Machine-learning estimates, not calculations

Te on Si's site next to interstitial Li in silicon was studied in estimated HSE06, where its binding energy (positive if they attract) (between neutral defects) equals 0.43 eV. La substituting for Hf and a single Cr interstitial on neighbouring sites in monoclinic HfO2 was studied in ML-HSE06, where its binding energy (positive if they attract) (La_Hf(-1) + Cr_i(+3) → La_Hf–Cr_i(+2)) equals 1 eV. An extra, interstitial hydrogen atom beside carbon at a molybdenum site in 2H-MoS2 was studied in ML-predicted HSE06, where its binding energy (Fermi level at the conduction band's bottom) equals 1.96 eV. Within surrogate DFT-HSE06, Be on Al's site next to interstitial vanadium (V, which isn't a vacancy) in wurtzite AlN in P63mc is found to have an E_bind (positive if bound) for Be_Al^-1 + vanadium_i^+2 → (Be_Al–vanadium_i)^+1 of 2 eV. A complex of a Co interstitial and an extra, interstitial O atom in 4H-SiC in P63mc was studied in estimated HSE06, where its binding energy (positive if they attract) (Fermi level at mid-gap) equals 1.06 eV. Within ML-predicted HSE06, the 1NN complex of substitutional Cd on the Al site with interstitial Li in α-Al2O3 is found to have a binding energy of the pair in charge state +1 of 0.26 eV. Within surrogate HSE06, the first-neighbour pair formed by Lu on the B sublattice and one P atom in place of a host As atom in zinc-blende BAs is found to have an equilibrium binding energy at the conduction band's bottom of 0.39 eV. Within ML-estimated HSE06, Ag on Zn's site next to N on S's site in zinc-blende ZnS is found to have a pair binding energy at total charge 0 of 0.8 eV.